Formula & Method & Remark & Density [g/cm³] \\
\hline
amorphous SiO₂-BaO-B₂O₃ (33.7 mol% BaO and 16.3 mol% B₂O₃, balance SiO₂) & ML-r2SCAN+rVV10 & a learned potential made the glass & 3.47 \\
amorphous Nb₂O₅-TeO₂ (30.5 mol% TeO₂, balance Nb₂O₅) & ML-r2SCAN+rVV10 & a learned potential made the glass & 4.44 \\
amorphous Zn34Fe41B25 & ML-r2SCAN meta-GGA & a learned potential made the glass & 7.09 \\
amorphous Ge₅₃S₄₀Ga₇ & ML-r2SCAN+rVV10 & a learned potential made the glass & 4.04 \\